Machine-learning estimates, not calculations

{"formula": "R-3 MgPdF6(0001) on Pnnm FeP2(010)", "xc": "estimated r2SCAN+rVV10", "interfacial work of separation [J/m²]": 3.34}
{"formula": "Cmcm YGe₃(021)/P-62m TaN(10-10)", "xc": "estimated r2SCAN+rVV10", "interfacial work of separation [J/m²]": 2.65}
{"formula": "Pd(001) on Mo2C(111) (ζ-Fe2N structure)", "xc": "estimated r2SCAN+rVV10", "remark": "this method has passed no lab check, and failed one on pairs that react", "interfacial work of separation [J/m²]": 4}
{"formula": "Pnma Ni₃B(010)/Fm-3m La(100)", "xc": "estimated r2SCAN+rVV10", "interfacial work of separation [J/m²]": 3.91}
{"formula": "RuAl(110)/RuB₂(110)", "xc": "estimated r2SCAN+rVV10", "remark": "this method has passed no lab check, and failed one on pairs that react", "interfacial work of separation [J/m²]": 4.26}
{"formula": "I4/m Nb₅Se₄(100)/Pna2₁ CdP₂(010)", "xc": "estimated r2SCAN+rVV10", "remark": "this method failed a lab check: work of separation", "interfacial work of separation [J/m²]": 0.98}
{"formula": "Pnma Ru₂Si(001)/Pm-3n Nb₃Pt(100)", "xc": "estimated r2SCAN+rVV10", "interfacial work of separation [J/m²]": 4.61}
{"formula": "C2/c CaGa₄O₇(100)/P4₂/mnm ZnF₂(101)", "xc": "estimated r2SCAN+rVV10", "interfacial work of separation [J/m²]": 1.5}